Estimates for ideal, clean interfaces

Calculations on a film of SiO2(101) [I-42d] on trigonal SrGeTeO6(0001) with surrogate r2SCAN+rVV10 yield a work of interfacial separation of 0.97 J/m².